Estimates for ideal, clean interfaces

At the estimated r2SCAN+rVV10 level, body-centered tetragonal In(101)/rhombohedral B6P(10-11) (remark: this method failed a lab check: work of separation) shows an ideal work of separation (W_sep) of 2.2 J m⁻².

At the estimated r2SCAN+rVV10 level, L12 CuAu3(110)/cubic Ba2MgWO6(100) (remark: this method failed a lab check: work of separation) shows an ideal work of separation (W_sep) of 1.23 J m⁻².

At the estimated r2SCAN+rVV10 level, cubic Ge(110)/orthorhombic FeP2(010) shows an ideal work of separation (W_sep) of 1.72 J m⁻².

According to estimated r2SCAN+rVV10, NiAs-type RhTe(10-10)/orthorhombic Sr2In2O5(100) (remark: this method failed a lab check: work of separation) has an ideal work of separation (W_sep) of 1.87 J m⁻².

At the estimated r2SCAN+rVV10 level, Cmc21 MoP2(010) on Pnma ZrGe(001) shows an ideal work of separation (W_sep) of 1.72 J m⁻².

At the estimated r2SCAN+rVV10 level, cubic LaTe(100)/cubic Li2AgSb(110) (remark: this method failed a lab check: work of separation) shows an ideal work of separation (W_sep) of 0.83 J m⁻².

According to estimated r2SCAN+rVV10, cubic LaMg(100)/L12 NbRh3(111) has an ideal work of separation (W_sep) of 3.3 J m⁻².

According to estimated r2SCAN+rVV10, P6/mmm LaCu2(10-11) on P21/m MoTe2(001) has an ideal work of separation (W_sep) of 1.2 J m⁻².

According to estimated r2SCAN+rVV10, cubic YZn(111)/trigonal GaAsO4(0001) (remark: this method failed a lab check: work of separation) has an ideal work of separation (W_sep) of 3.84 J m⁻².

At the estimated r2SCAN+rVV10 level, tetragonal Hf3Ge2(111)/orthorhombic GeSe(100) (remark: this method failed a lab check: work of separation) shows an ideal work of separation (W_sep) of 1.97 J m⁻².

At the estimated r2SCAN+rVV10 level, tetragonal V3B2(100)/cubic BaSnO3(100) (remark: this method failed a lab check: work of separation) shows an ideal work of separation (W_sep) of 3.45 J m⁻².

At the estimated r2SCAN+rVV10 level, Ce(001) on top of Si3N4(0001) (β-silicon nitride structure) (remark: this method failed its lab check) shows a separation work of 2.84 J m⁻².

According to estimated r2SCAN+rVV10, perovskite Ti3AlN(100)/cubic CdS(110) (remark: this method failed a lab check: work of separation) has an ideal work of separation (W_sep) of 1.78 J m⁻².

According to estimated r2SCAN+rVV10, hexagonal TaB2(10-12)/L12 NbRh3(100) has an ideal work of separation (W_sep) of 4.74 J m⁻².

According to estimated r2SCAN+rVV10, tetragonal ZrO2(001)/cubic BN(110) has an ideal work of separation (W_sep) of 2.76 J m⁻².

At the estimated r2SCAN+rVV10 level, orthorhombic RuB2(001)/cubic PbS(100) (remark: this method failed a lab check: work of separation) shows an ideal work of separation (W_sep) of 1.72 J m⁻².

At the estimated r2SCAN+rVV10 level, P63/mmc Er(10-10) on Pm-3m K3OI(100) (remark: this method failed a lab check: work of separation) shows an ideal work of separation (W_sep) of 1.47 J m⁻².

According to estimated r2SCAN+rVV10, Fm-3m Pd(110) on I41/amd MoB(001) has an ideal work of separation (W_sep) of 4.11 J m⁻².

According to estimated r2SCAN+rVV10, α-Pt2Si(101)/orthorhombic CrB(111) has an ideal work of separation (W_sep) of 2.94 J m⁻².

At the estimated r2SCAN+rVV10 level, cubic AlSb(110)/monoclinic HfS3(001) shows an ideal work of separation (W_sep) of 0.42 J m⁻².

According to estimated r2SCAN+rVV10, I41/amd ThCl4(101) on I41/amd TaBO4(110) has an ideal work of separation (W_sep) of 0.4 J m⁻².

According to estimated r2SCAN+rVV10, rock-salt PaAs(100)/palmierite-type Ba3V2O8(0001) (remark: this method failed a lab check: work of separation) has an ideal work of separation (W_sep) of 0.7 J m⁻².

According to estimated r2SCAN+rVV10, Pm-3m PrB6(111) on Fm-3m CeO2(111) (remark: this method failed a lab check: work of separation) has an ideal work of separation (W_sep) of 1.46 J m⁻².

According to estimated r2SCAN+rVV10, cubic TiIr3(100)/tetragonal WSi2(110) has an ideal work of separation (W_sep) of 5.45 J m⁻².

At the estimated r2SCAN+rVV10 level, cubic Ca(100)/cubic AlP(110) (remark: this method failed a lab check: work of separation) shows an ideal work of separation (W_sep) of 1.4 J m⁻².

According to estimated r2SCAN+rVV10, orthorhombic Co2Si(101)/B2 VTc(110) has an ideal work of separation (W_sep) of 5.27 J m⁻².

According to estimated r2SCAN+rVV10, monoclinic Cu2GeS3(010)/trigonal CaCd2Sb2(0001) has an ideal work of separation (W_sep) of 0.6 J m⁻².

At the estimated r2SCAN+rVV10 level, hexagonal NiAs(10-10)/hexagonal Cd(0001) shows an ideal work of separation (W_sep) of 1.16 J m⁻².

At the estimated r2SCAN+rVV10 level, Na(110) on top of TiO2(110) (brookite structure) (remark: this method failed a lab check: a work of adhesion's change between two substrates) shows a separation work of 1.37 J m⁻².

At the estimated r2SCAN+rVV10 level, palmierite-type Ba3P2O8(0001)/rhombohedral Al4C3(0001) shows an ideal work of separation (W_sep) of 0.53 J m⁻².

According to estimated r2SCAN+rVV10, cubic Nb3Ge(111)/hexagonal Ho(10-11) has an ideal work of separation (W_sep) of 3.23 J m⁻².

At the estimated r2SCAN+rVV10 level, Ni(001) on top of B-terminated Mo2B(001) (CuAl2 structure) (remark: this method has passed no lab check, and failed one on pairs that react) shows a separation work of 4.52 J m⁻².